A fitted model's guesses for real and hypothetical materials

ML-r2SCAN+rVV10 with HSE06 band edges predicts that monolayer BiOBr on AuIn2(111) (remark: this method failed a lab check) has an electron injection barrier of -0.41 eV.
ML-r2SCAN+rVV10 with HSE06 band edges predicts that monolayer MoS2 on NiSi2(110) (remark: this method failed a lab check) has an electron injection barrier of 0.73 eV.
ML-r2SCAN+rVV10 with HSE06 band edges predicts that SnSe monolayer on a Re (0001) electrode (remark: this method failed a lab check) has an electron injection barrier of 0.73 eV.
ML-r2SCAN+rVV10 with HSE06 band edges gives GeS monolayer on a Cu (110) electrode (remark: this method failed a lab check) an electron injection barrier of 0.91 eV.